Machine-learning estimates, not calculations

ML-predicted HSE06 gives a complex of the Si_Hf substitutional defect and the Ca-on-Hf substitution at nearest-neighbour separation in polar orthorhombic HfO2 (remark: shallow levels aren't counted) a transition level above valence band (0/-2) of 1.56 eV.